Neither calculated nor measured, every value below is a machine-learned model's estimate of what the named method would find. Some random noise has been added.

Based on estimated r2SCAN, the interfacial segregation energy for P on the Si sublattice at the interface of Si(110) with an overlayer of HfW2 (relaxed from COD 1538989) (remark: an idealized interface) is estimated at -1.29 eV.
The segregation energy (energy change on moving the dopant from inside the semiconductor to its most stable interface site) that estimated r2SCAN assigns to one Sc atom in an interstitial position located at the SiGe(001)/YSn3 boundary (remark: an idealized interface) is -2.54 eV.
Based on estimated HSE06, the pair binding energy for the 1NN complex of a single Br atom replacing Si with the B_i defect in Si (Fd-3m) (remark: all defects neutral) is estimated at 3.3 eV.
Note on TiN(001)/Mo2C(111) (ζ-Fe2N structure) with 13.6 atoms of Mn per square nanometre between film and substrate (remark: this method has passed no lab check, and failed one on pairs that react): separation energy per unit area (after relaxation, impurity kept on the side that minimizes the energy) with estimated r2SCAN+rVV10 is 4.39 J/m2.
As for HfSi(210) (FeB structure) covered first with F at a dose of 8.5e14 cm^-2 and then with Nb(110) (remark: this method has passed no lab check, and failed one on pairs that react), the relaxed work of adhesion with estimated r2SCAN+rVV10 comes out at 1.4 J/m².
Here the relaxed work of adhesion for the TiAl(101)/rutile-type IrO2(100) junction incorporating F at 2.8 atoms per nm² (remark: not checked against measurements) is given by estimated r2SCAN as 4.6 J/m².
The complex binding energy (sum of the two neutral formation energies minus that of the neutral pair) that estimated HSE06 assigns to the nearest-neighbour pair of H substituting for Ge and a single vanadium interstitial in SiGe (F-43m) is 3.1 eV.
Our estimated r2SCAN estimate of the solute segregation energy (energy with the dopant at its preferred interface site less that with it in the semiconductor) for the Be_Si substitutional defect at the interface between TaIr3 and Si(001) (remark: an idealized interface) is -2.44 eV.
Estimated r2SCAN predicts the segregation energy for substitutional S at the Si(111) face beneath a layer of Ga (α-gallium) (remark: an idealized interface) to be -2.3 eV.
The estimated r2SCAN+rVV10 data give the film-substrate work of separation (including relaxation, with the impurity remaining on the surface where it is more stable) for an overlayer of Ir(001) on bismite-type Bi2O3(010) with 0.31 ML of C at the buried interface (remark: this method failed a lab check: a work of adhesion's change between two substrates) as 1.2 J/m².
Here the relaxed work of separation (cost per unit area of detaching the film, with the impurity on the more favourable face) for the Pb(001)/LiNbO3(11-20) (lithium niobate structure) junction incorporating an amount of H equivalent to 0.57 ML (remark: this method failed a lab check: a work of adhesion's change between two substrates) is given by estimated r2SCAN+rVV10 as 0.39 J/m2.
In the case of a pair of adjacent defects in wurtzite GaN comprising Cl occupying one N site and substitutional Ba on the Ga site (remark: all defects neutral), the defect-defect binding energy from estimated HSE06 is about 3.2 eV.
The segregation energy that estimated r2SCAN assigns to interstitial Pt at the buried interface of Sr-covered Si(111) (remark: an idealized interface) is about -2.74 eV.
Note that the estimated r2SCAN+rVV10 relaxed separation energy per unit area for Au(111) deposited over an amount of S equivalent to 1/3 ML on α-MoB-type MoB(112) (remark: this method has passed no lab check, and failed one on pairs that react) is about 0.9 J/m².
For Os(0001)/GeO2(110) (rutile structure) with H impurities at 4.2e14 cm⁻² between film and substrate (remark: this method failed a lab check: a work of adhesion's change between two substrates), the relaxed separation energy per unit area expected from estimated r2SCAN+rVV10 is about 0.5 J/m2.
